Values estimated by a neural network for possibly hypothetical materials (not first-principles results):

When (Cu4SeS2)(Cu4S3)2 [P-1] is calculated with ML-r²SCAN+rVV10, the formation energy is -0.2 eV per atom.
We ran ML-r2SCAN on SrCaAl$_3$ intermetallic [P-3, #147] and found that its formation energy is -0.3 eV per atom.